Surrogate-model predictions

Ce(001) in contact with C-terminated antiperovskite-structured Ti3AlC(001) by ML-predicted r2SCAN+rVV10 (remark: this method has passed no lab check, and failed one on pairs that react) => interface separation energy 2.52 J m⁻²
hexagonal AlTi4N3(0001)/orthorhombic RuB2(100) by ML-predicted r2SCAN+rVV10 => work of separation per unit area 4.93 J m⁻²
cubic RuAl(100)/rhombohedral Ca2AsI(0001) by ML-predicted r2SCAN+rVV10 (remark: this method failed a lab check: work of separation) => work of separation per unit area 1.01 J m⁻²
rhombohedral SrSn2As2(0001)/monoclinic InTaO4(010) by ML-predicted r2SCAN+rVV10 (remark: this method failed a lab check: work of separation) => work of separation per unit area 0.54 J m⁻²
Pnma CaSnO3(010) on Pm-3m TlBr(110) by ML-predicted r2SCAN+rVV10 => work of separation per unit area 0.8 J m⁻²
orthorhombic Cu3Sn(001)/cubic Ta(110) by ML-predicted r2SCAN+rVV10 => work of separation per unit area 3.28 J m⁻²
tetragonal HfO2(101)/tetragonal LuVO4(100) by ML-predicted r2SCAN+rVV10 => work of separation per unit area 1.46 J m⁻²
cubic Cu15Si4(100)/cubic SrSe(100) by ML-predicted r2SCAN+rVV10 (remark: this method failed a lab check: work of separation) => work of separation per unit area 0.93 J m⁻²
P4/nmm ThOS(001) on Cmc21 Sr2Nb2O7(010) by ML-predicted r2SCAN+rVV10 => work of separation per unit area 0.7 J m⁻²
orthorhombic OsSb2(010)/hexagonal ScAl3C3(10-12) by ML-predicted r2SCAN+rVV10 => work of separation per unit area 1.78 J m⁻²
F-43m CuI(110) on R-3 ZnTiO3(10-14) by ML-predicted r2SCAN+rVV10 => work of separation per unit area 0.42 J m⁻²
cubic LaPd3(100)/monoclinic MoTe2(001) by ML-predicted r2SCAN+rVV10 => work of separation per unit area 1.36 J m⁻²